Estimates, from a fitted model

# ML-estimated volume per atom [Å³]; ML-estimated room-temperature thermal conductivity [W/(cm K)]; ML-estimated shear modulus [GPa]; ML-estimated enthalpy of formation [eV/atom]; ML-estimated fusion temperature [kelvins]
Ni0.7Sr0.3O 12.55 0.055 54 -1.74 1800
EuCoSeF 17.69 0.023 34 -2.15 1500
La2Mg3P7Cu9 (P-6) 15.88 0.043 51 -0.61 1400
KCr2CdF9 13.88 0.015 28 -2.91 1200
Na2Cr12As7 15.34 0.032 44 -0.26 1400
BaCa5O6 15.09 0.051 67 -3.21 2600
In2BiAs 31.7 0.030 20 -0.12 740
Ru8O23 11.25 0.09 74 -0.84 1200
Na2TiO3 13.04 0.029 34 -2.68 1300
K2RbAuO2 23.3 0.009 12 -1.20 900
CsH3Si 20.8 0.016 5.4 -0.18 520
PrCr2B6 9.56 0.26 180 -0.54 2500
SrZnGe2O6 12.78 0.028 49 -2.27 1500
V2Co3S8 16.37 0.029 39 -0.76 1200
CFN2S2 16.19 0.024 5.7 0.08 360
Pr3C29Ge4B10 12.56 0.22 53 0.05 1800